1. B4 Cd1 Te7 (Pmn21, no. 31): ML-r²SCAN+rVV10 hole eff. mass 0.60 m0
2. As1 H1 O5 Si1 (C2/c, no. 15): ML-r²SCAN hole eff. mass 2.31 m0
3. Br4 F2 K2 Pd1 (C2/m, no. 12): ML-r²SCAN+rVV10 hole eff. mass 1.10 m0
4. As1 Bi2 Cu4 O12 P1 (P-1, no. 2): ML-r²SCAN hole eff. mass 7.8 m0
5. Cs3 Ge12 Mo1 O3 Se12 (P1, no. 1): ML-r²SCAN+rVV10 hole eff. mass 6.2 m0
6. Au2 Cd1 O16 Sc6 Sr1 (C2/m, no. 12): ML-r²SCAN+U hole eff. mass 3.08 m0
7. C9H21Cl2N3OPt (P-1, no. 2): ML-r²SCAN+rVV10 hole eff. mass 18.4 m0
8. Cl1 H1 Hg1 O4 (Pbcm, no. 57): ML-r²SCAN+rVV10 hole eff. mass 3.24 m0
9. As1 P1 Sn1 Zn1 (P42/nnm, no. 134): ML-r²SCAN hole eff. mass 0.35 m0
10. Ag3TaSe2S2 (Pmn21): ML-r²SCAN+rVV10 hole eff. mass 1.00 m0
11. TiSiP2TeO12 (P-1): ML-r²SCAN+U hole eff. mass 5.8 m0
12. Ca7 O32 Sn16 W1 (P1, no. 1): ML-r²SCAN hole eff. mass 9.6 m0
13. Sr2MgAs2 (Cmc21): ML-r²SCAN+rVV10 hole eff. mass 0.72 m0
14. Rb3K(TeO3)2 (P-3m1): ML-r²SCAN+rVV10 hole eff. mass 5.2 m0
15. Hf2 S6 Zr1 (C2/m, no. 12): ML-r²SCAN+rVV10 hole eff. mass 0.74 m0
16. K2 Li1 Na1 S8 U2 (P-6, no. 174): ML-r²SCAN+rVV10 hole eff. mass 2.05 m0